Estimated by a model fitted to DFT

ML-r2SCAN+rVV10 run on orthorhombic AuSn4(010) deposited on cubic Hg3S2Cl2(100) (remark: this method failed a lab check: work of separation) finished: work of separation = 0.72 J/m²
ML-r2SCAN+rVV10 run on P-3m1 SrMg2Sb2(0001) on R3m MoS2(0001) finished: work of separation = 0.39 J/m²